At the ML-DFT-r2SCAN level, GeO4Sr2 [P21/c, monoclinic] shows a C44 of 43.9 GPa.